ML estimates for known or invented materials (not simulated directly)

When CaMgSi in Pnma is calculated with ML-DFT (r2SCAN), the bulk modulus is 53 GPa. When monoclinic KScGeS₄ in P2₁ is calculated with ML-r²SCAN+rVV10, the hole mass is 1.11 m_e. We ran ML-DFT (r2SCAN) on Th3InN in Cmcm and found that its phonon-limited resistivity at 300 K is 49 μΩ cm. When triclinic Cs₃Tl₃CaCl₈ in P1̄ is calculated with ML-r²SCAN+rVV10, the energy of formation is -1.96 eV/atom. When orthorhombic Ba₄NiSn₃ in Pmm2 is calculated with ML-DFT (r2SCAN), the shear modulus is 14.1 GPa. We ran ML-DD-RSH-CAM on nitrogen on the oxygen site (NO) in rhombohedral Bi₂ZnZrO₆ in R3 (remark: further charges may be stable) and found that its transition level above valence band (+1/0) is 1.47 eV. We ran ML-r²SCAN+U+rVV10 on orthorhombic Ge₂IBrCl₂ in Cmc2₁ and found that its hole mass is 1.68 m_e. When oxygen vacancy migration in orthorhombic In₁₂SbAsO₂₄ in Fmmm (ion charge: -2, path: the easiest) is calculated with ML-r²SCAN on a learned potential's paths, the migration barrier is 1.00 eV. When amorphous As₄₅S₇Se₄₈ is calculated with ML-DFT (r2SCAN) (remark: a learned potential made the glass), the static dielectric constant is 11.1. When the (110) surface of (NO)(PF6) in P-1 is calculated with ML-r²SCAN+rVV10, the ionization energy is 9.78 eV. When the (001) surface of Sr5P5Cl3 in C2/m is calculated with ML-r²SCAN+rVV10, the surface energy is 0.44 J/m2. We ran ML-r²SCAN+rVV10 on amorphous SiO₂-MgO-Al₂O₃ (38.5 mol% MgO and 7 mol% Al₂O₃, balance SiO₂) (remark: a learned potential made the glass) and found that its formation energy is -3.01 eV/atom. When triclinic Ba₈Sr₄Zr₃Ti₉O₃₆ in P1̄ is calculated with ML-DFT (r2SCAN), the energy of formation is -3.47 eV/atom. We ran ML-r²SCAN+rVV10 on Bi2TeSI2 in Pm and found that its mean electron mass is 0.32 m_e. We ran ML-r²SCAN with HSE06 band edges on antisite strontium on the scandium sublattice (SrSc) in monoclinic Sr₂ScSbO₆ in P2₁/c (in the growth that favours it most) (remark: further charges may be stable) and found that its formation energy with Fermi level in mid gap is 0.68 eV. We ran ML-r²SCAN+rVV10 with HSE06 band edges on an Ag₅SbS₄(010)/CuInS₂(110) heterostructure and found that its valence offset (film less substrate) is -0.26 eV.